Estimated by a model fitted to DFT

| crystal | space group | case | method | remark | result |
|---|---|---|---|---|---|
| Al2O3 | C2/m | N migration by the interstitial mechanism, θ-phase, charge +1 | ML-predicted hybrid DFT (HSE06) | - | migration barrier 1.8 eV |
| Si | - | (Au_Si + Zn_Si) complex | estimated hybrid DFT (HSE06) | - | binding energy Eb (positive means attraction) for Au_Si× + Zn_Si′ ⇌ (Au_Si–Zn_Si)′ 1.61 eV |
| monoclinic ordered Hf₀.₅Zr₀.₅O₂ | Pc, #7 | (Ca_Zr + In_Zr) complex, ordered alloy | ML-predicted hybrid DFT (HSE06) | shallow levels aren't counted | transition level (-1/-3) above Ev 1.49 eV |
| α-SnO | P4/nmm | K on Sn's site next to P on O's site | estimated hybrid DFT (HSE06) | shallow levels aren't counted | donor level (+1/0) above Ev 0.32 eV |
| tetragonal ZrO₂ | P4₂/nmc, #137 | Naᵢ migration, q=+1 | ML-predicted DFT (r2SCAN) | - | migration barrier 2.03 eV |
| m-HfO₂ | - | (Be_Hf + V_Hf) complex | ML-hybrid DFT (HSE06) | - | binding energy Eb (positive means attraction) for neutral defects 1.62 eV |
| 2H-MoS2 | P63/mmc | Ga on S's site next to Sc on Mo's site | ML-predicted hybrid DFT (HSE06) | - | binding energy Eb (positive means attraction) for neutral defects 1.31 eV |
| bixbyite In2O3 | Ia-3 | As on In's site next to interstitial Cl | ML-predicted hybrid DFT (HSE06) | shallow levels aren't counted | transition level (+3/+1) above Ev 1.67 eV |
| 4H-SiC | P6₃mc, #186 | (Ag_C + Cᵢ) complex | ML-predicted hybrid DFT (HSE06) | shallow levels aren't counted | double acceptor level (-1/-2) above Ev 2.84 eV |
| zinc-blende ZnS | - | (Li_Zn + Mnᵢ) complex | ML-estimated hybrid DFT (HSE06) | - | binding energy Eb (positive means attraction) for EF = Ev + Eg/2 0.84 eV |
| wurtzite AlN | P63mc | Y on Al's site next to interstitial Cl | ML-estimated hybrid DFT (HSE06) | - | binding energy Eb (positive means attraction) for Y_Al× + Clᵢ• ⇌ (Y_Al–Clᵢ)• 0.45 eV |
| GaN | - | (Cuᵢ + Nᵢ) complex | estimated hybrid DFT (HSE06) | - | binding energy Eb (positive means attraction) for Cuᵢ• + Nᵢ× ⇌ (Cuᵢ–Nᵢ)• 0.84 eV |
| ceria (CeO2) | Fm-3m | P on Ce's site next to Se on O's site | surrogate hybrid DFT (HSE06) | - | binding energy Eb (positive means attraction) for P_Ce• + Se_O•••• ⇌ (P_Ce–Se_O)••••• 1.44 eV |
| bromellite (BeO) | - | (Ca_Be + Niᵢ) complex | surrogate hybrid DFT (HSE06) | shallow levels aren't counted | donor level (+1/0) above Ev 4.77 eV |
| zinc-blende GaSb | F-43m | Cl on Sb's site next to S on Sb's site | ML-predicted hybrid DFT (HSE06) | - | binding energy Eb (positive means attraction) for Cl_Sb•• + S_Sb• ⇌ (Cl_Sb–S_Sb)••• -0.11 eV |
| A-La₂O₃ | - | (Se_O + Niᵢ) complex | estimated hybrid DFT (HSE06) | - | binding energy Eb (positive means attraction) for Se_O× + Niᵢ• ⇌ (Se_O–Niᵢ)• 0.46 eV |
| GaAs | - | (Cd_Ga + Mo_Ga) complex | ML-predicted hybrid DFT (HSE06) | shallow levels aren't counted | donor level (+1/0) above Ev 0.48 eV |
| beta-Ga2O3 | C2/m | Mo on Ga's site next to Mo on Ga's site | ML-predicted hybrid DFT (HSE06) | shallow levels aren't counted | triple donor level (+3/+2) above Ev 1.71 eV |
| CdTe | - | (Cl_Te + F_Te) complex | surrogate hybrid DFT (HSE06) | shallow levels aren't counted | transition level (+2/0) above Ev 1.21 eV |
| cubic C | Fd3̄m, #227 | (P_C + Fᵢ) complex | surrogate hybrid DFT (HSE06) | - | binding energy Eb (positive means attraction) for EF = Ev + Eg/2 0.97 eV |
| rutile SnO2 | P42/mnm | B on Sn's site next to Sr on Sn's site | ML-estimated hybrid DFT (HSE06) | - | binding energy Eb (positive means attraction) for B_Sn′ + Sr_Sn′′ ⇌ (B_Sn–Sr_Sn)′′′ -0.02 eV |
| quartz (SiO₂) | P3₂21, #154 | (P_O + Liᵢ) complex | surrogate hybrid DFT (HSE06) | shallow levels aren't counted | donor level (+1/0) above Ev 2.83 eV |
| beta-Si3N4 | P63/m | interstitial Fe next to interstitial O | estimated hybrid DFT (HSE06) | - | binding energy Eb (positive means attraction) for p-type limit, EF = Ev 1.06 eV |
| monoclinic InGaZnO₄ | P2/m, #10 | (Re_In + V_Ga) complex, ordered alloy | ML-hybrid DFT (HSE06) | - | binding energy Eb (positive means attraction) for Re_In•• + V_Ga′′′ ⇌ (Re_In–V_Ga)′ 2.18 eV |